However they are worded, all statements below give machine-learned estimates of the named method's results, not calculations or measurements. Some random noise has been added.

Result for the complex formed by an interstitial Zr atom and an As atom occupying an O lattice site (Zr_i–As_O) in rhombohedral AlLaO3, estimated HSE level, Eb (positive if bound) for neutral defects: 5.5 eV.
This section concerns the Zn-on-Si substitution sitting between the Na (bcc) film and the SiGe(001) surface (remark: an idealized interface), whose minimum segregation energy (interface minus semiconductor interior, at the most favourable site) in estimated r²SCAN is about -0.59 eV.
In the estimated r²SCAN+rVV10 description of the Sb(0001)/TiSi2(111) (C54 structure) stack with 9.8e14 atoms/cm² of S between the layers (remark: this method has passed no lab check, and failed one on pairs that react), the interfacial work of separation (both surfaces relaxed, impurity retained by the one that binds it more strongly) is 0.54 J m⁻².
Next is N on the Ge site adjacent to a Cr interstitial defect in zinc-blende Si0.5Ge0.5 (ordered alloy phase), where estimated HSE puts the binding energy (positive if they attract) (between neutral defects) at 2.3 eV.
When the Nb(110)/Si-terminated La2SiO5(010) (X1 oxyorthosilicate type) junction incorporating N at 12.9 atoms per nm² (remark: not checked against measurements) is treated with estimated r²SCAN, the work of separation after relaxation is 1.2 J m⁻².
For the association energy (neutral pair from neutral constituents, positive = bound) of a cobalt substitutional on cerium complexed with the tungsten interstitial in ceria (CeO2), estimated HSE yields 4.50 eV.
With exchange and correlation described by estimated r²SCAN, the segregation energy per atom (most stable interface position minus a position inside the semiconductor) for the RhSi/SiGe(001) interface with the Pt interstitial (remark: an idealized interface) is about -2.2 eV.
At the estimated r²SCAN level, the interface segregation energy (referenced to the dopant inside the semiconductor, negative if the best interface site attracts it) for In on the Si sublattice at the interface of Nb3Rh on SiGe(110) (remark: an idealized interface) is -1.2 eV.
Question: For a substitutional Ge atom at the interface of V3Si on Si(110) (remark: an idealized interface), what is the dopant segregation energy in estimated r²SCAN? Answer: -0.5 eV.
For the binding energy of the complex (neutral defects, positive if bound) for C on Ge's site next to interstitial Cr in diamond-cubic Ge (Fd-3m), the estimated HSE value is 1.6 eV.
